# Surrogate-model predictions for known or invented materials

With ML-r²SCAN+rVV10, we obtain for the (102) surface plane of Na3Al12O4N10 (P-42m) an electron work function of 3.31 eV. With ML-DFT-r2SCAN, we obtain for the (0001) surface of Zr2Ti3N4 (P-3m1) an electron work function of 4.60 eV. With ML-DFT-r2SCAN, we obtain for the (001) surface plane of Sc9In2Ga (P4/mmm) an electron work function of 3.53 eV. With ML-DFT-r2SCAN, we obtain for the (100) surface of CuAl (Pm-3m) an electron work function of 4.45 eV.